Surrogate-model predictions

zincblende InP (F-43m), indium-vacancy-assisted migration of indium-site rhenium, charge state +1
functional: ML-HSE06
migration barrier: 2.47 eV

tetragonal ZrO₂ (P4₂/nmc), silver interstitial migration, charge state 0
functional: ML-predicted r2SCAN
migration barrier: 0.95 eV